W11(CuO6)5 sample notes — ML-estimated bandgap should be 1.00 eV.
In Sr5Si2P6 the ML-estimated band gap is 1.2 eV at room temperature.
TlInO2 (room temperature) — ML-estimated band gap energy: 2.2 eV